Surrogate-model predictions

estimated HSE run on zinc oxide, Cl–Si complex (Cl(O)–Si(Zn)) finished: pair binding energy (energy cost of separating the pair) for neutral pair from neutral constituents = -1.72 eV
ML-predicted HSE run on HfSiO4 (I41/amd), C on Hf's site next to Re on Si's site finished: pair binding energy (energy cost of separating the pair) for (C(Hf)-Re(Si))^{0} from C(Hf)^{0} + Re(Si)^{0} = 1.84 eV
surrogate HSE run on monoclinic hafnium oxide, Cu–La complex (Cu(Hf)–La(Hf)) finished: pair binding energy (energy cost of separating the pair) for Fermi level at the host's own trapped hole's level = 0.96 eV
ML-HSE run on beta-gallium oxide (#12), Ga–O complex (Ga(i)–O(i)) finished: pair binding energy (energy cost of separating the pair) for (Ga(i)-O(i))^{3+} from Ga(i)^{3+} + O(i)^{0} = 0.46 eV
ML-HSE run on alpha-quartz SiO2 (P3221), As on O's site next to Zr on Si's site finished: pair binding energy (energy cost of separating the pair) for (As(O)-Zr(Si))^{+} from As(O)^{+} + Zr(Si)^{0} = 0.98 eV
surrogate HSE run on bixbyite indium oxide (#206), Cu–H complex (Cu(In)–H(i)) finished: pair binding energy (energy cost of separating the pair) for (Cu(In)-H(i))^{0} from Cu(In)^{-} + H(i)^{+} = 1.02 eV
ML-predicted HSE run on wurtzite GaN (P63mc), Br on N's site next to Sr on Ga's site finished: pair binding energy (energy cost of separating the pair) for (Br(N)-Sr(Ga))^{+} from Br(N)^{2+} + Sr(Ga)^{-} = 1.18 eV
estimated HSE run on α-alumina (#167), B–Y complex (B(Al)–Y(Al)) finished: pair binding energy (energy cost of separating the pair) for (B(Al)-Y(Al))^{2+} from B(Al)^{+} + Y(Al)^{+} = 0.56 eV
ML-HSE run on silicon, Au–N complex (Au(Si)–N(i)) finished: pair binding energy (energy cost of separating the pair) for (Au(Si)-N(i))^{-} from Au(Si)^{-} + N(i)^{0} = 1.41 eV
estimated HSE run on germanium, N–Li complex (N(Ge)–Li(i)) finished: pair binding energy (energy cost of separating the pair) for Fermi level at the conduction band minimum = 0.98 eV
surrogate HSE run on romarchite (tin monoxide), B–Ti complex (B(Sn)–Ti(Sn)) finished: pair binding energy (energy cost of separating the pair) for neutral pair from neutral constituents = 0.04 eV
ML-HSE run on hexagonal boron nitride, Si–Fe complex (Si(N)–Fe(i)) finished: pair binding energy (energy cost of separating the pair) for Fermi level at the valence band maximum = 0.02 eV
surrogate HSE run on 2H-molybdenum disulfide (#194), Se–Zn complex (Se(S)–Zn(Mo)) finished: pair binding energy (energy cost of separating the pair) for neutral pair from neutral constituents = 0.19 eV
ML-predicted HSE run on magnesium oxide, La–vacancy complex (La(Mg)–V(O)) finished: pair binding energy (energy cost of separating the pair) for Fermi level at the valence band maximum = -0.75 eV
ML-estimated HSE run on 4H-silicon carbide, Ga–S complex (Ga(Si)–S(Si)) finished: pair binding energy (energy cost of separating the pair) for Fermi level at the valence band maximum = 0.82 eV
estimated HSE run on tetragonal strontium titanate, Nb–Zr complex (Nb(Sr)–Zr(Ti)) finished: pair binding energy (energy cost of separating the pair) for (Nb(Sr)-Zr(Ti))^{3+} from Nb(Sr)^{3+} + Zr(Ti)^{0} = 0.05 eV